Estimates, from a fitted model

For each compound: ML-estimated C12 [GPa]; ML-estimated rigidity modulus [GPa]; ML-estimated Debye temperature [K]; ML-estimated thermal conductivity [W m⁻¹ K⁻¹]
Pb0.09Sr0.91Ti0.995Mn0.005O3, 109 100 500 5.8
BiAg, 54 11.8 120 17
TaAlTe, 53 33.8 220 11
Zr0.92Hf0.08Br3.1, 9.1 9.0 150 1.0
H2Se (hydrogen selenide), 6.8 4.39 170 4.2
La0.88Ho0.12, 21.0 15.5 140 9
Al0.73Ga0.27Sb, 41.1 31.3 290 16
Sr0.8Ca0.2O, 51 61 450 4.8
cubic Ni0.36Mn0.64 [Fm-3m, No. 225], 93 61 390 29
Ni4S, 130 61 370 9
rhombohedral Al0.25In0.75 [R-3m, No. 166], 38.4 9.0 150 80
Tb8In10SO26, 108 64 410 3.6
PbMn0.3Ta0.7O3, 83 57 310 1.4
CsZnF3, 34.0 23.0 270 2.0
K0.92Cs0.08I, 4.46 5.7 120 1.7
hexagonal ZnGe2 [P6222, No. 180], 44.6 33.9 300 22
CsMg0.98Tm0.02Br3, 10.0 7.2 140 0.52
Cs2Tl6PtPb2Br16, 11.7 6.9 100 0.20
Zn0.74Fe0.18Mn0.08Al1.5Bi0.5O4, 104 56 470 3.0
Ga0.04Co0.96, 152 78 450 77
CrSnRuWO8, 172 94 500 5.5
Ce0.72Pr0.28O1.9, 107 77 430 6.1
Ba4.75Ca0.25P3O12F, 45.9 34.3 370 1.6
rhombohedral Ti5O(PO4)6 [R-3, No. 148], 20.0 38.7 490 4.3